# Estimates from a network trained on simulations for real and hypothetical materials

We ran ML-r²SCAN+rVV10 with HSE06 band edges on the P63/mmc V2GaC(0001)/F-43m CdSe(111)A contact, fit 3 (remark: this method failed a lab check) and found that its electron barrier height is -0.09 eV.